{"compound": "Mn10NiPt2Au2N", "space_group": "Pmmm", "method": "ML-r²SCAN", "maximum magnetic moment on an individual atom [μB]": 3.84}